Machine-learning estimates, not calculations

* bulk 2H-WSe2, As interstitial migration, charge state -1: estimated r2SCAN meta-GGA migration barrier 1.11 eV
* diamond-cubic C, C-vacancy-assisted migration of C-site Si, charge state 0: ML-estimated r2SCAN meta-GGA migration barrier 8.11 eV
* 4H-SiC, Si-vacancy-assisted migration of Si-site Ru, charge state 0: ML-predicted r2SCAN meta-GGA migration barrier 4.78 eV
* WS2 [P63/mmc], Cr migration by the interstitial mechanism, bulk 2H, charge +1: ML-predicted r2SCAN meta-GGA migration barrier 0.81 eV
* Ge, Ga interstitial migration, charge state -1: ML-r2SCAN meta-GGA migration barrier 0.7 eV
* rutile GeO2, C interstitial migration, charge state 0: estimated HSE06 hybrid DFT migration barrier 1.83 eV
* GaN, Ti interstitial migration, charge state +4: ML-estimated HSE06 hybrid DFT migration barrier 1.69 eV
* GaP, Ga-vacancy-assisted migration of Ga-site Li, charge state -5: ML-predicted r2SCAN meta-GGA migration barrier 1.86 eV
* MgO [Fm-3m], Fe migration by the interstitial mechanism, rock-salt, charge +1: ML-predicted r2SCAN meta-GGA migration barrier 0.29 eV
* bulk 2H-MoS2, Sb interstitial migration, charge state +3: ML-predicted r2SCAN meta-GGA migration barrier 1.49 eV
* α-quartz SiO2, Ag interstitial migration, charge state +2: surrogate r2SCAN meta-GGA migration barrier 0.18 eV
* tetragonal ZrO2, vanadium interstitial migration, charge state +3: ML-r2SCAN meta-GGA migration barrier 2.07 eV
* GaAs, Cr interstitial migration, charge state +3: ML-predicted r2SCAN meta-GGA migration barrier 1.26 eV
* Cu2O [Pn-3m], Hf migration by the interstitial mechanism, cuprite, charge +4: ML-estimated HSE06 hybrid DFT migration barrier 1.03 eV
* bixbyite In2O3, Ru interstitial migration, charge state +1: ML-estimated HSE06 hybrid DFT migration barrier 1.31 eV
* ZnSe, Se-vacancy-assisted migration of Se-site I, charge state +1: estimated r2SCAN meta-GGA migration barrier 2.33 eV